These calculated values have been blurred a little, so none is exact.

Approximate r2SCAN meta-GGA puts the segregation energy (from the interior of Si) for a substitutional C impurity (Ge or Si site) at the Ge-on-Si(001) interface (sheet concentration of 1.69×10¹⁴ atoms/cm²) at about -0.02 eV.
The approximate r2SCAN meta-GGA value of the segregation energy (from the interior of Si) for selenium substituted for germanium or silicon at the interface of Si0.75Ge0.25 grown on Si(001) (sheet concentration of 1.69×10¹⁴ atoms/cm²) (remark: the alloy is an ordered stand-in) is about 0.0 eV.
In the case of tin sitting on gallium or indium sites where the In0.5Ga0.5P layer meets the underlying GaAs(001) (sheet concentration of 0.78×10¹⁴ atoms/cm²), the segregation energy (from the interior of GaAs) from approximate r2SCAN meta-GGA is about -0.05 eV.
The approximate HSE06 hybrid DFT result for the segregation energy (from the interior of Ge) of In in place of Ge or Si at the interface of Ge on Si0.25Ge0.75(001) (1.59×10¹⁴ per cm²) (remark: the alloy is an ordered stand-in) is 0.0 eV.
The approximate r2SCAN meta-GGA prediction for the segregation energy (from the interior of Si0.75Ge0.25) of Sb substituting for Ge or Si at the Si/Si0.75Ge0.25(001) interface (sheet concentration of 0.83×10¹⁴ atoms/cm²) (remark: the alloy is an ordered stand-in) is about 0.05 eV.
In this work, the segregation energy (from the interior of GaAs) for Sb in place of As at the interface of AlAs on GaAs(001) (1.56×10¹⁴ per cm²) at the approximate HSE06 hybrid DFT level is 0.0 eV.
Our approximate HSE06 hybrid DFT estimate of the segregation energy (from the interior of Si) for F as an interstitial at the interface of Si0.5Ge0.5 on Si(001) (1.69×10¹⁴ per cm²) (remark: the alloy is an ordered stand-in) is about -0.02 eV.
